Estimated by a model fitted to DFT

Task: estimate the surrogate HSE06 result for N on O's site next to S on O's site in bixbyite In2O3 in Ia-3.
Answer: pair binding energy for ($\mathrm{N_{O}}$–$\mathrm{S_{O}}$)$^{3+}$ formed from $\mathrm{N_{O}}^{1+}$ + $\mathrm{S_{O}}^{2+}$ (positive means attraction) 1.53 eV

Task: estimate the ML-predicted HSE06 result for Ta on Hf's site next to W on Hf's site in monoclinic HfO2 in P21/c.
Answer: pair binding energy for neutral pair from neutral constituents (positive means attraction) 0.11 eV

Task: estimate the estimated r2SCAN result for titanium-vacancy-assisted migration of titanium-site molybdenum in rutile TiO$_{2}$ (q=-2).
Answer: migration barrier 2.27 eV

Task: estimate the surrogate r2SCAN result for boron-vacancy-assisted migration of boron-site silver in zinc-blende BAs (q=+1).
Answer: migration barrier 3.33 eV